Estimates for ideal, clean interfaces

compound  theory  remark  work of separation W_sep [J/m2]
P63/mcm Hf5Ge3(0001) on Pnma ZrPtGe(001)  surrogate r²SCAN+rVV10  -  3.92
I23 Bi12SiO20(100) on P21/m TiS3(001)  surrogate r²SCAN+rVV10  -  0.35
P63/mcm Zr5Al3C(10-10) on Fm-3m Rb2Se(110)  surrogate r²SCAN+rVV10  this method failed a lab check: work of separation  0.95
Cmcm LaRh(010) on P6/mmm CoSn(10-10)  surrogate r²SCAN+rVV10  -  2.52
tetragonal tantalum phosphide (001)/orthorhombic vanadium monoboride (010) stack  surrogate r²SCAN+rVV10  -  5.23
hexagonal molybdenum mononitride (11-20)/PbFCl-type lanthanum fluorosulfide (001) stack  surrogate r²SCAN+rVV10  this method failed a lab check: work of separation  1.34
cubic ruthenium aluminide (100)/hexagonal dihafnium sulfide (0001) stack  surrogate r²SCAN+rVV10  -  6.29
tetragonal molybdenum dioxide (101)/hexagonal titanium monoselenide (10-10) stack  surrogate r²SCAN+rVV10  -  1.06
hexagonal titanium(10-10)/cubic yttrium phosphide (100) stack  surrogate r²SCAN+rVV10  -  2.48
trigonal Co2AlSi2(01-11)/α-BiNbO4(010) stack  surrogate r²SCAN+rVV10  this method failed a lab check: work of separation  0.88
bcc sodium(110)/cubic TaIr3(100) stack  surrogate r²SCAN+rVV10  -  1.73
hexagonal niobium diboride (10-11)/cubic aluminum antimonide (111)B stack  surrogate r²SCAN+rVV10  this method failed a lab check: work of separation  1.25
hexagonal zinc(0001)/cubic LuRh2(111) stack  surrogate r²SCAN+rVV10  -  3.01
orthorhombic FeAl6(001)/α2-Ti3Al(10-10) stack  surrogate r²SCAN+rVV10  -  3.83
Fm-3m NbC(100) on I4/mmm CaO2(001)  surrogate r²SCAN+rVV10  this method failed a lab check: work of separation  1.55
hexagonal SrPd5(11-21)/WC-type molybdenum phosphide (10-11) stack  surrogate r²SCAN+rVV10  -  3.14
I-42m V3S(110) on Pnnm CaBr2(010)  surrogate r²SCAN+rVV10  this method failed a lab check: work of separation  0.76
P63/mmc Ti(0001) on P42/mnm NiF2(101)  surrogate r²SCAN+rVV10  this method failed a lab check: work of separation  1.91
rhombohedral Ba3As2O8(0001)/cubic magnesium aluminate (111) stack  surrogate r²SCAN+rVV10  -  2.25
R-3m NaInS2(10-14) on Fm-3m MgS(100)  surrogate r²SCAN+rVV10  -  0.34
Al3Sc(111)/lanthanum gallate (120) stack  surrogate r²SCAN+rVV10  this method failed a lab check: a work of adhesion's change between two substrates  1.57
P63/mmc Zr(10-11) on Pnma ZrGe(110)  surrogate r²SCAN+rVV10  -  2.99
R-3m PtCoO2(0001) on Fm-3m RbF(100)  surrogate r²SCAN+rVV10  this method failed a lab check: work of separation  0.83
Fm-3m SrS(100) on Pca21 PtGeSe(010)  surrogate r²SCAN+rVV10  -  0.54
hexagonal Nb3Se4(11-20)/cubic Mo3Ge(111) stack  surrogate r²SCAN+rVV10  -  2.21
I4/mmm Y2BiO2(001) on Fm-3m LaBi(100)  surrogate r²SCAN+rVV10  -  1.5
Cmcm AgCuS(110) on P-43m Cu3TaSe4(110)  surrogate r²SCAN+rVV10  -  1.01
Fdd2 PtF4(010) on P63/mmc GaS(0001)  surrogate r²SCAN+rVV10  -  0.34
Ccce AuSn4(010) on Cmcm Nb2B3(010)  surrogate r²SCAN+rVV10  -  2.56
orthorhombic InGaN2(100) [wurtzite (11-20)]/post-perovskite CaPtO3(010) stack  surrogate r²SCAN+rVV10  -  1.42
hexagonal ruthenium(0001)/tetragonal tungsten disilicide (110) stack  surrogate r²SCAN+rVV10  -  5.24
I-43d Cu15Si4(100) on P63/mmc Ru(0001)  surrogate r²SCAN+rVV10  -  3.85